Machine-learning estimates, not calculations

Crystal, Functional, Remark, Work of separation [J m-2]
Sr(111) on a X2 oxyorthosilicate-structured Y2SiO5(001) substrate, surrogate r2SCAN+rVV10, this method failed a lab check: a work of adhesion's change between two substrates, 1
P4/mbm Mo3B2(100) on Pnnm PtGe2(110), surrogate r2SCAN+rVV10, -, 3.35
D8m V5Si3(110)/fluorite-type DyH2(111), surrogate r2SCAN+rVV10, -, 2.46
orthorhombic Cu3Sn(100)/trigonal HfSe2(0001), surrogate r2SCAN+rVV10, this method failed a lab check: work of separation, 0.47
hexagonal WN(10-10)/orthorhombic SnS(100), surrogate r2SCAN+rVV10, this method failed a lab check: work of separation, 0.6
trigonal Co2AlSi2(01-11)/orthorhombic KAuO2(010), surrogate r2SCAN+rVV10, this method failed a lab check: work of separation, 0.36
tetragonal Ba2CaWO6(101)/tetragonal CuGaS2(101), surrogate r2SCAN+rVV10, -, 0.89
tetragonal Ta5Si3(101)/pyroxene-type BiGaO3(001), surrogate r2SCAN+rVV10, this method failed a lab check: work of separation, 2.23
cubic TaIr3(100)/rhombohedral CdCN2(11-20), surrogate r2SCAN+rVV10, this method failed a lab check: work of separation, 2.2
Pm-3m TaIr3(111) on P213 PdGa(110), surrogate r2SCAN+rVV10, -, 3.79
hexagonal BaNiO3(11-20)/cubic K2SnCl6(100), surrogate r2SCAN+rVV10, -, 0.58
P63/mmc Pm(0001) on Cmc21 MoP2(010), surrogate r2SCAN+rVV10, -, 2.96
CaFe2O4-type SrIn2O4(100)/cubic AlAs(110), surrogate r2SCAN+rVV10, -, 1.75
monoclinic MoO2(10-1)/α-Th(111), surrogate r2SCAN+rVV10, -, 3.5
cubic LaZn(110)/ferroelectric orthorhombic HfO2(100), surrogate r2SCAN+rVV10, this method failed a lab check: work of separation, 1.67
rhombohedral RbYS2(10-14)/rhombohedral GeTe(11-20), surrogate r2SCAN+rVV10, -, 0.44